Surrogate-model predictions

Calculations on the -1 state of Ta substituting Al and migrating via a Al vacancy in wurtzite AlN with estimated HSE06 yield a hopping barrier for long-range diffusion of 2.98 eV.
With ML-estimated r2SCAN, we obtain for O migration by the interstitial mechanism in C (Fd-3m) (diamond-cubic, charge +2) an energy barrier for diffusion (excluding formation) of 3.98 eV.